# Properties predicted by machine learning (not first-principles results)

ML-HSE06 predicts that Cu₂Sn₂Na₂O₇ [P3̄, trigonal] has an estimated bandgap of 3.32 eV. ML-HSE06 predicts that Nb₂ScO₂N₃ [I4₁/amd, tetragonal] has an estimated bandgap of 1.66 eV. ML-HSE06 gives C13H8BrNO3S [P-1] an estimated bandgap of 3.39 eV. ML-HSE06 gives Zn₂SrRb₂O₄ [C2/m, monoclinic] an estimated bandgap of 3.42 eV.